Estimated by a model fitted to DFT

Sn in place of one Ga atom paired with a Mn atom at an interstitial site in β-Ga2O3 was studied in estimated HSE06, where its pair binding energy (Sn_Ga(+1) + Mn_i(+1) → Sn_Ga–Mn_i(+2)) equals -0.45 eV.
The Ba_Zn-Mg_Zn complex in wurtzite ZnO in P63mc was studied in ML-HSE06, where its binding energy (positive if they attract) (between neutral defects) equals 0.02 eV.